Machine-learning estimates, not calculations

gallium monoarsenide, Co interstitial next to the Cu interstitial / estimated HSE06 / E$_{b}$ (Co$_{i}^{•}$ + Cu$_{i}^{•}$ → (Co$_{i}$–Cu$_{i}$)$^{••}$, energy cost of separating the pair): -0.11 eV
bixbyite diindium trioxide, La atom occupying an In lattice site next to a Mg atom occupying an In lattice site / ML-estimated HSE06 / E$_{b}$ (La$_{In}^{×}$ + Mg$_{In}^{•}$ → (La$_{In}$–Mg$_{In}$)$^{•}$, energy cost of separating the pair): 0.64 eV
sinoite (disilicon dinitride oxide), P atom occupying a Si lattice site next to the K interstitial / surrogate HSE06 / E$_{b}$ (E$_{F}$ at midgap, energy cost of separating the pair): -0.71 eV
zinc-blende SiGe, B atom occupying a Ge lattice site next to a Pt atom occupying a Si lattice site, alloy with ordered site occupancy / ML-predicted HSE06 / E$_{b}$ (neutral pair from neutral constituents, energy cost of separating the pair): 0.54 eV